Moreover, the Ca-Gd compound CaGd2 has an ML-estimated shear modulus of 17 gigapascals.
ML-estimated Hill shear modulus [Cl1.6Br0.4O7 (space group C2/c)] = 10.1 GPa